Rough figures, taken from calculations and perturbed at random

approximate HSE06 run on polar orthorhombic HfO2 (Pca21), nearest-neighbor pair of Sr on the Hf site and F replacing an O atom (remark: the host may rearrange around F_O–Sr_Hf(+1)) finished: binding energy (positive if they attract) (F_O(+1) + Sr_Hf(0) → F_O–Sr_Hf(+1)) = 0.14 eV